Machine-learning estimates:

Task: estimate the ML-r2SCAN meta-GGA result for trigonal Ba<sub>4</sub>LaV<sub>2</sub>Ag (P3m1).
Answer: R(450 nm) 50.9 %

Task: estimate the ML-r2SCAN meta-GGA result for rhombohedral Y<sub>5</sub>SnSi<sub>2</sub> (R-3m).
Answer: best-axis ρλ 32.8 ×10⁻¹⁶ Ω m²

Q: What does ML-r2SCAN meta-GGA give for monoclinic Se<sub>3</sub>InSn<sub>3</sub> (C2/m)?
A: The ρλ along the worst axis is 94 ×10⁻¹⁶ Ω m².

Task: estimate the ML-r2SCAN+rVV10 result for monoclinic Cs<sub>2</sub>TeSe<sub>3</sub> (P2<sub>1</sub>/c).
Answer: stiffness matrix element C<sub>66</sub> 5.1 GPa

Q: What does ML-r2SCAN meta-GGA give for rhombohedral CaCo<sub>8</sub>Bi<sub>3</sub> (R3m)?
A: The ρλ along the worst axis is 25.2 ×10⁻¹⁶ Ω m².

Q: What does ML-r2SCAN+rVV10 give for cubic Cs<sub>2</sub>GdAgCl<sub>6</sub> (Fm-3m)?
A: The Curie-Weiss temperature θ<sub>CW</sub> is -5 K.

Task: estimate the ML-r2SCAN meta-GGA result for copper-titanium-silicon metallic glass (67 at.% Cu, 20 at.% Ti and 13 at.% Si) (remark: a learned potential made the glass).
Answer: mean nearest-neighbour bond distance 2.624 Å

Task: estimate the ML-r2SCAN+rVV10 result for monoclinic Sr<sub>6</sub>La<sub>2</sub>Sc<sub>2</sub>SnS<sub>14</sub> (P2<sub>1</sub>/c).
Answer: vibrational Helmholtz energy A<sub>vib</sub> at 600 K -150 meV/atom

Task: estimate the ML-r2SCAN shifted to the HSE06 gap result for tetragonal LuZnBe(PO<sub>4</sub>)F<sub>4</sub> (I-4m2).
Answer: photon energy at which the direct absorption coefficient reaches 10 μm⁻¹ 8.51 eV

Q: What does ML-r2SCAN+U give for cubic K<sub>3</sub>Pd<sub>4</sub>F<sub>12</sub> (Im-3m)?
A: The imaginary part of the interband dielectric function at 0.5 eV is 2.47.

Q: What does ML-r2SCAN meta-GGA give for trigonal Ag<sub>2</sub>NbO<sub>3</sub> (P-31m)?
A: The imaginary part of the interband dielectric function at 1 eV is 2.10.

Q: What does ML-r2SCAN+rVV10 with HSE06 band edges give for tetragonal Sr<sub>3</sub>SiO<sub>5</sub>(101) covered by L-Mg<sub>2</sub>NF(101)?
A: The conduction band offset (Mg<sub>2</sub>NF relative to Sr<sub>3</sub>SiO<sub>5</sub>) is -0.63 eV.